A fitted model's guesses for materials that may not exist (not first-principles results).

| compound | space group | theory | surface formation energy [J/m²] |
|---|---|---|---|
| orthorhombic K2Na(BO3)(HBO3)·2H2O (011) surface | Pnma | ML-r²SCAN+rVV10 | 0.46 |